Machine-learning estimates, not calculations

We ran surrogate r²SCAN+rVV10 on Fm-3m PtSn2(111) on R-3c Al2O3(01-12) (remark: this method failed a lab check: work of separation) and found that its work of separation is 0.6 J/m².

When a film of tetragonal YSi2(103) on BP(110) is calculated with surrogate r²SCAN+rVV10 (remark: this method failed a lab check: work of separation), the work of separation is 1.6 J/m².